ML estimates (not simulated directly).

amorphous hafnium tantalum lutetium oxide (Hf0.43Ta0.37Lu0.2O2.085)
functional: ML-r²SCAN+rVV10
remark: a learned potential made the glass
formation energy: -3.48 eV/atom

amorphous boron hafnium magnesium lutetium oxide (B0.31Hf0.26Mg0.26Lu0.17O1.5)
functional: ML-r²SCAN+rVV10
remark: a learned potential made the glass
formation energy: -3.24 eV/atom

amorphous Co-B-Fe-Ga (19 at.% B, 14 at.% Fe and 7 at.% Ga, balance Co)
functional: ML-DFT (r2SCAN)
remark: a learned potential made the glass
formation energy: 0.00 eV/atom

amorphous indium zinc silicon tungsten oxide (In0.32Zn0.28Si0.23W0.17O1.73)
functional: ML-r²SCAN+rVV10
remark: a learned potential made the glass
formation energy: -2.15 eV/atom

amorphous Si32.8Ca9.8O21.2N36.1
functional: ML-r²SCAN+rVV10
remark: a learned potential made the glass
formation energy: -1.86 eV/atom

amorphous W9Cu
functional: ML-DFT (r2SCAN)
remark: a learned potential made the glass
formation energy: 0.43 eV/atom

amorphous Hf16.2La14Bi12.3O28.7N28.7
functional: ML-r²SCAN+rVV10
remark: a learned potential made the glass
formation energy: -2.23 eV/atom

amorphous Co-B-Zr (23 at.% B and 11 at.% Zr, balance Co)
functional: ML-DFT (r2SCAN)
remark: a learned potential made the glass
formation energy: -0.09 eV/atom